Neural-network predictions for real and hypothetical materials (not first-principles results):

With ML-r²SCAN with HSE06 band edges, we obtain for O on P's site in ZnSnP2 (I-42d) (in the growth that favours it most) (remark: further charges may be stable) a ΔH_f (E_F = E_VBM + E_g/2) of 1.87 eV.
With ML-r²SCAN with HSE06 band edges, we obtain for C on P's site in MnP4 (P-1) (in the growth that favours it most) (remark: further charges may be stable) a ΔH_f (E_F = E_VBM + E_g/2) of 1.98 eV.
With ML-r²SCAN with HSE06 band edges, we obtain for Sr_Tm in thulium silver antimonide (Tm₃Ag₃Sb₄) (I4̄3d, cubic) (growth conditions most conducive to defect formation) (remark: further charges may be stable) a ΔH_f (E_F = E_VBM + E_g/2) of 0.19 eV.
Calculations on Cl_Se in ordered MgSe₀.₇₅S₀.₂₅ (Pmn2₁, orthorhombic) (growth conditions most conducive to defect formation) with ML-r²SCAN+rVV10 with HSE06 band edges (remark: further charges may be stable) yield a ΔH_f (E_F = E_VBM + E_g/2) of -0.22 eV.
Calculations on interstitial Na in Na4Sc3AsS8 (R-3m) (in the growth that favours it most) with ML-r²SCAN with HSE06 band edges (remark: further charges may be stable) yield a ΔH_f (E_F = E_VBM + E_g/2) of 1.44 eV.
With an ML model of the study of a defect (r²SCAN, against HSE06's band edges), we obtain for N_O in potassium lutetium tungsten oxide (KLuW₂O₈) (C2/c, monoclinic) (remark: further charges may be stable) a defect formation energy for a midgap Fermi level, minimized over the allowed atomic chemical potentials of 2.16 eV.
Calculations on Li on Ag's site in Ag2SbPS4 (Cm) (in the growth that favours it most) with ML-r²SCAN+rVV10 with HSE06 band edges (remark: further charges may be stable) yield a ΔH_f (E_F = E_VBM + E_g/2) of 0.07 eV.
Calculations on P_S in KHfS₂F (P2₁/m, monoclinic) (growth conditions most conducive to defect formation) with ML-r²SCAN with HSE06 band edges (remark: further charges may be stable) yield a ΔH_f (E_F = E_VBM + E_g/2) of 1.56 eV.